Estimates from a network trained on simulations for real and hypothetical materials (not first-principles results).

Q: What does ML-r²SCAN with HSE06 band edges give for NbCrN on GaN(000-1) (remark: this method failed a lab check)?
A: The barrier height Φ_Bn is 0.9 eV.